{"compound": "LaCd2Sn", "space_group": "P4/mmm", "method": "ML-r2SCAN+rVV10", "E-modulus [GPa]": 86}
{"compound": "PrPtTi", "space_group": "P-62m", "method": "ML-DFT-r2SCAN", "E-modulus [GPa]": 80}
{"compound": "ZrNi6Al", "space_group": "P63/mmc", "method": "ML-DFT-r2SCAN", "E-modulus [GPa]": 224}
{"compound": "Ba3Rh2PdSn3", "space_group": "R-3m", "method": "ML-DFT-r2SCAN", "E-modulus [GPa]": 49}
{"compound": "Co2Au", "space_group": "P-3m1", "method": "ML-DFT-r2SCAN", "E-modulus [GPa]": 158}
{"compound": "HoIn2Bi2Se7", "space_group": "I4/m", "method": "ML-r2SCAN+rVV10", "E-modulus [GPa]": 35}
{"compound": "La2LuSe3", "space_group": "P-3m1", "method": "ML-DFT-r2SCAN", "E-modulus [GPa]": 90}
{"compound": "CaB2", "space_group": "I4/mmm", "method": "ML-DFT-r2SCAN", "E-modulus [GPa]": 166}